BaZr13 (Fm-3c)
functional: ML-r2SCAN meta-GGA
elastic tensor component C12: 56 GPa

orthorhombic AsSi2Y6 (Immm, orthorhombic)
functional: ML-r2SCAN meta-GGA
elastic tensor component C12: 41 GPa